Estimates for ideal, clean interfaces

ML-r2SCAN+rVV10 run on TaSi2(10-10) (P6_422)/Ta2N(0001) (P-31m) junction finished: work of separation per unit area = 4.5 J m⁻²
ML-r2SCAN+rVV10 run on P63/mmc Ru(10-10) on P-6m2 MoC(10-10) finished: work of separation per unit area = 5.6 J m⁻²
ML-r2SCAN+rVV10 run on W(110) (Im-3m)/Ru7B3(10-10) (P6_3mc) junction finished: work of separation per unit area = 5.6 J m⁻²
ML-r2SCAN+rVV10 run on I-42d CuGaSe2(101) on I-42d CuInSe2(101) finished: work of separation per unit area = 0.8 J m⁻²
ML-r2SCAN+rVV10 run on K2O(111) (Fm-3m)/MgB4(100) (Pnma) junction finished: work of separation per unit area = 1.2 J m⁻²
ML-r2SCAN+rVV10 run on TaSe3(001) (P2_1/m)/Rb2TeCl6(110) (Fm-3m) junction (remark: this method failed a lab check: work of separation) finished: work of separation per unit area = 0.2 J m⁻²
ML-r2SCAN+rVV10 run on Ag(110) (Fm-3m)/ScB2(11-20) (P6/mmm) junction finished: work of separation per unit area = 2.2 J m⁻²
ML-r2SCAN+rVV10 run on CuGaS2(110) (I-42d)/Rb2TeCl6(110) (Fm-3m) junction finished: work of separation per unit area = 0.4 J m⁻²
ML-r2SCAN+rVV10 run on TaO2(110) (P4_2/mnm)/InP(111)A (F-43m) junction (remark: this method failed a lab check: work of separation) finished: work of separation per unit area = 1.5 J m⁻²
ML-r2SCAN+rVV10 run on Hf5Te4(110) (I4/m)/TiC(100) (Fm-3m) junction finished: work of separation per unit area = 1.4 J m⁻²
ML-r2SCAN+rVV10 run on MgAg(111) (Pm-3m)/Sr4P2O(101) (I4/mmm) junction (remark: this method failed a lab check: work of separation) finished: work of separation per unit area = 1.3 J m⁻²
ML-r2SCAN+rVV10 run on Li2PdO2(001) (Immm)/PbI2(0001) (P6_3mc) junction finished: work of separation per unit area = 0.2 J m⁻²
ML-r2SCAN+rVV10 run on SrSn(001) (Cmcm)/MoSi2(001) (I4/mmm) junction finished: work of separation per unit area = 1.5 J m⁻²
ML-r2SCAN+rVV10 run on SmRh(100) (Pm-3m)/Cu(111) (Fm-3m) junction finished: work of separation per unit area = 3.4 J m⁻²
ML-r2SCAN+rVV10 run on WSi2(001) (I4/mmm)/Os(0001) (P6_3/mmc) junction finished: work of separation per unit area = 4.7 J m⁻²
ML-r2SCAN+rVV10 run on LuNbO4(010) (C2/c)/Zn3Mo2O9(001) (P2_1/m) junction finished: work of separation per unit area = 1.3 J m⁻²